Estimates from a network trained on simulations for known or invented materials (not simulated directly):

| Compound | Space group | Case | Method | Remark | Result |
|---|---|---|---|---|---|
| two-layer Hf2PTe2 | - | - | ML-r2SCAN+rVV10 | this method failed a lab check | W_sep 0.355 J m⁻² |
| Y2InSbO7 | Imma, No. 74 | (101) facet, from the bulk band edges | ML-hybrid DFT (HSE06) | - | valence band maximum below the vacuum level 7.04 eV |
| Re2PdGa3 | P4/mmm, No. 123 | (100) facet | ML-DFT (r2SCAN) | - | surface energy γ 1.56 J m⁻² |
| hexagonal CuS (0001)/NaCl-type TbN (100) stack, lattice match 2 | - | - | ML-r2SCAN+rVV10 | this method failed a lab check | ideal work of separation 1.33 J m⁻² |
| CsSc9Ir8Pt4Al5Te2 | P3m1 | - | ML-DFT (r2SCAN) | - | incompressibility 79 GPa |
| In4HfSe2S6 | R3m | (01-18) surface | ML-r2SCAN+rVV10 | - | valence band maximum below the vacuum level 6.10 eV |
| Sr8Sb4OF2 | I4/mmm | - | ML-DFT (r2SCAN) | - | optical dielectric constant calculated with r2SCAN 6.75 |
| Ta2O5 (110) with a Sr (001) overlayer | - | - | ML-r2SCAN+rVV10 | this method failed a lab check | ideal work of separation 1.80 J m⁻² |
| AlZn2InBi2Te2Se6 | P1, No. 1 | - | ML-r2SCAN+rVV10 | without LO-TO splitting | highest-frequency Γ mode without LO–TO splitting 354 cm⁻¹ |
| ordered AlAs0.5P0.5 | P-4m2, No. 115 | As self-interstitial | ML-r2SCAN with HSE06 band edges | further charges may be stable | (+/0) charge transition level above the VBM 1.13 eV |
| Rb2CaH2F2 | I4/mmm, No. 139 | - | ML-hybrid DFT (HSE06) | - | predicted VBM–CBM gap 4.92 eV |
| Te2GaZn5 | Amm2 | - | ML-DFT-PBEsol | - | electrical resistivity at 300 K 37.8 μΩ-cm |
| Sn2Sb2Te4S | P-3m1, No. 164 | - | ML-r2SCAN+rVV10 | - | shear elastic modulus 23.2 GPa |
| tetragonal Nb5Te4 (100) on top of orthorhombic ZnSb (010) | - | - | ML-r2SCAN+rVV10 with HSE06 band edges | this method failed a lab check | barrier height ΦBn 0.47 eV |
| amorphous Ge33Si16S39Hf12 | - | - | ML-r2SCAN with HSE06's shift | a learned potential made the glass; this method failed a lab check | predicted Tauc gap 1.19 eV |
| amorphous Ge62Al38 oxynitride with 27% N | - | - | ML-DFT (r2SCAN) | a learned potential made the glass | energy of formation -2.00 eV/atom |
| Y5In2Ga2Ni | P-4m2, No. 115 | - | ML-DFT (r2SCAN) | - | predicted VBM–CBM gap 0.00 eV |
| zircon-type ZrSiO4 (100) on InSe (0001) (P-6m2) | - | - | ML-r2SCAN+rVV10 with HSE06 band edges | - | valence band step from InSe to ZrSiO4 -3.32 eV |
| SrFe5OsO11 | P-1, No. 2 | (-111) facet, from the bulk band edges | ML-hybrid DFT (HSE06) | - | valence band maximum below the vacuum level 6.41 eV |
| chromium trioxide | P21/c, No. 14 | Cu at an interstitial site | ML-hybrid DFT (HSE06) | further charges may be stable | (+/0) charge transition level above the VBM 2.60 eV |
| Be9B4Ir2 | P4/mbm, No. 127 | - | ML-DFT (r2SCAN) | - | shear elastic modulus 162 GPa |
| amorphous C79H16B5 at 1.926 g/cm³ | - | - | ML-r2SCAN+rVV10 | a learned potential made the glass | formation energy E_f 0.40 eV/atom |
| SrRuO4F | C2/m, No. 12 | - | ML-DFT (r2SCAN) | - | effective mass of electrons 7.6 m_e |
| SrZn2Al4 | Cmmm, No. 65 | - | ML-DFT (r2SCAN) | - | free-carrier plasma frequency 6.37 eV |